Surrogate-model predictions

{"compound": "LaMg3(100) on top of CaTiO3(100)", "method": "ML-estimated r2SCAN+rVV10", "remark": "this method failed a lab check: work of separation", "work of separation [J/m²]": 1.63}